Predictions of a model fitted to DFT (not first-principles results)

ZnIn4Pd2Ca (R-3m)
functional: ML-r²SCAN
resistivity times mean free path along best axis: 11.7 ×10⁻¹⁶ Ω m²

Sn3Ni12P (P4/mmm)
functional: ML-r²SCAN
resistivity times mean free path along best axis: 26.3 ×10⁻¹⁶ Ω m²

TaAl2CoSiOs3 (P3m1)
functional: ML-r²SCAN
resistivity times mean free path along best axis: 39.1 ×10⁻¹⁶ Ω m²

ZnPdIrGa (I-4m2)
functional: ML-r²SCAN
resistivity times mean free path along best axis: 7.7 ×10⁻¹⁶ Ω m²

Ga2HfMgSc2B7 (R-3m)
functional: ML-r²SCAN
resistivity times mean free path along best axis: 14.3 ×10⁻¹⁶ Ω m²

Sr6Sc5Ga19Rh4O (P4/mmm)
functional: ML-r²SCAN
resistivity times mean free path along best axis: 22.4 ×10⁻¹⁶ Ω m²

Fe3Co4Nb2 (C2/m)
functional: ML-r²SCAN
resistivity times mean free path along best axis: 12.2 ×10⁻¹⁶ Ω m²

GaAgSc2 (P4/mmm)
functional: ML-r²SCAN
resistivity times mean free path along best axis: 13.4 ×10⁻¹⁶ Ω m²